Estimates, from a fitted model

# ML-estimated elastic constant C44 [GPa]
Al0.48Sc0.52N (aluminum scandium nitride), 142
PrZn2FeSn intermetallic, 37.9
Mg0.3Fe0.7O (magnesium iron oxide), 71
Ba3Cu4 intermetallic, 4.67
SiFe2SnS6, 17.6
GeC, 178
Tl4NaTe2Br13, 8.8
Ru2HfGe (ruthenium hafnium germanide), 114
KCsCl2 (potassium cesium chloride), 5.3
BaSb4S11, 17.4
Ti3Bi7 intermetallic, 27.2
Ni0.9977Pd0.0023 intermetallic, 126
In0.75Al0.25 intermetallic, 8.1
As1.09Pd0.91Au11, 28.3
Ag0.94Mg0.06, 43.2
LaV4Al8 intermetallic (space group #139), 82
GdNi4Sn2 intermetallic, 54
PtSi2, 64
Yb0.6Pr0.4 intermetallic, 19.9
EuTi0.91Nb0.09O3 (europium titanium niobium oxide), 105
Rb2Si3PtBr6Cl12, 5.8
NbB12 (niobium boride), 268
CdN3, 11.8
Zr3Ge (zirconium germanide) (space group #223), 52
Sr3Dy4O9 (strontium dysprosium oxide), 53
SiMoW, 132
Ta3Al0.95Ga0.05 intermetallic, 50
Al0.68Cr0.32 intermetallic, 66
Nb0.8Hf0.2, 24.1
RbCsBr2 (rubidium cesium bromide), 5.3
Pt0.1Co0.9 intermetallic (space group #194), 102
europium tribromide (EuBr3), 9.6